Machine-learning estimates for known or invented materials:

At the ML-r2SCAN level, orthorhombic Fr8Cs3K3Na2F16 (Cmce) shows an effective hole mass of 4.0 m_e.
At the ML-r2SCAN+U level, monoclinic Li3AlRhO6 (C2) shows an effective hole mass of 4.1 m_e.
At the ML-r2SCAN level, monoclinic KInP2S7 (C2) shows an effective hole mass of 2.06 m_e.
At the ML-r2SCAN+rVV10 level, monoclinic Ca7Y7Bi7SbAuS31 (Pc) shows an effective hole mass of 1.78 m_e.
At the ML-r2SCAN level, cubic SrCa3O4 (Pm-3m) shows an effective hole mass of 1.20 m_e.
According to ML-r2SCAN+rVV10, orthorhombic SrMgGa2Ge2As4 (Pnma) has an effective hole mass of 0.40 m_e.
According to ML-r2SCAN+rVV10, orthorhombic PaV3O6 (Imm2) has an effective hole mass of 6.2 m_e.
According to ML-r2SCAN+rVV10, trigonal Li2CaMg2HfN4 (P-3m1) has an effective hole mass of 0.79 m_e.
At the ML-r2SCAN+U level, monoclinic CsTiMn6P3HO22 (P21) shows an effective hole mass of 9.5 m_e.
At the ML-r2SCAN+rVV10 level, triclinic KMgCd6RhBr9Cl9 (P1) shows an effective hole mass of 6.3 m_e.
According to ML-r2SCAN, averaged at 300 K, over all directions, trigonal Na2TlCl3 (P-3m1) has a mean hole effective mass mh* of 1.37 m_e.
At the ML-r2SCAN+rVV10 level, C12H12Br3Ru2Sb (P-1) shows an effective hole mass of 11.2 m_e.
According to ML-r2SCAN+rVV10, monoclinic K2PuScS4 (P2/m) has an effective hole mass of 2.45 m_e.
At the ML-r2SCAN+rVV10 level, rhombohedral RbSnF3 (R-3) shows an effective hole mass of 2.21 m_e.
According to ML-r2SCAN+U, tetragonal SrEuNiO2Br2 (I4mm) has an effective hole mass of 31.8 m_e.
At the ML-r2SCAN+rVV10 level, BaSr3Te3Se (P1) shows an effective hole mass of 0.76 m_e.
According to ML-r2SCAN+rVV10, monoclinic Rb5BrCl4 (C2/m) has an effective hole mass of 4.1 m_e.
According to ML-r2SCAN, monoclinic Mn2AlO5(OH) (Pm) has an effective hole mass of 3.2 m_e.
At the ML-r2SCAN+rVV10 level, monoclinic Na3SrCa2BiSb2 (Cm) shows an effective hole mass of 0.49 m_e.
At the ML-r2SCAN level, triclinic FrLa2PH2O6 (P-1) shows an effective hole mass of 6.3 m_e.
According to ML-r2SCAN, trigonal LaSbSiO6 (P-31c) has an effective hole mass of 4.3 m_e.
At the ML-r2SCAN level, Na6Mg3Si13Ge2 (P-43m) shows an effective hole mass of 0.51 m_e.
At the ML-r2SCAN level, monoclinic Na2TiCr2O6 (C2/m) shows an effective hole mass of 7.2 m_e.
At the ML-r2SCAN+rVV10 level, monoclinic Cs2Hg3Cl8 (C2/m) shows an effective hole mass of 5.9 m_e.
At the ML-r2SCAN level, double perovskite NaSm2IrO6 shows an effective hole mass of 8.7 m_e.
According to ML-r2SCAN+U, orthorhombic Fe2AlSb3O12 (Cmmm) has an effective hole mass of 1.80 m_e.
At the ML-r2SCAN level, rhombohedral LaAg3Sn2Se3S3 (R-3) shows an effective hole mass of 0.81 m_e.
At the ML-r2SCAN level, monoclinic KMgPO4 (potassium magnesium phosphate) (P21/c) shows an effective hole mass of 9.9 m_e.
At the ML-r2SCAN level, monoclinic Sr2Zn(OH)6 (strontium hexahydroxozincate) (P21/c) shows an effective hole mass of 5.8 m_e.
At the ML-r2SCAN level, Sr3ZrTi2O9 (P-3m1) shows an effective hole mass of 1.99 m_e.
At the ML-r2SCAN level, cubic Na3AlF6 (sodium hexafluoroaluminate) (Fm-3m) shows an effective hole mass of 13.1 m_e.
At the ML-r2SCAN+rVV10 level, triclinic C18H14MnN8O4 (P-1) shows an effective hole mass of 19.0 m_e.